Estimated by a model fitted to DFT

With surrogate r2SCAN, we obtain for the -2 state of Hf_B–V_B pair in BAs (zinc-blende) a migration barrier of 3.7 eV.
With surrogate r2SCAN, we obtain for Fe interstitial [+3] in rhombohedral LaAlO3 a kinetic barrier to long-range diffusion of 2.01 eV.
With ML-estimated HSE06, we obtain for O-site Cl with an adjacent O vacancy, q = +1 in ZrSiO4 (I41/amd) (zircon-type) a kinetic barrier to long-range diffusion of 4.35 eV.
Calculations on migration of interstitial silicon in GaP (F-43m) (zinc-blende, charge 0) with ML-estimated HSE06 yield a migration energy of 0.81 eV.
With ML-predicted r2SCAN, we obtain for Cr_int^+1 in ZnTe (zinc-blende) a migration enthalpy of 0.49 eV.
With ML-predicted r2SCAN, we obtain for the +3 state of interstitially diffusing P in anatase TiO2 a hopping barrier for long-range diffusion of 1.67 eV.
Calculations on Hf migration by the interstitial mechanism in ZrO2 (P21/c) (monoclinic, charge +3) with ML-r2SCAN yield a migration enthalpy of 2.36 eV.
Calculations on bismuth migration by the interstitial mechanism in Si3N4 (P63/m) (β-phase, charge 0) with estimated r2SCAN yield an activation energy for migration of 0.28 eV.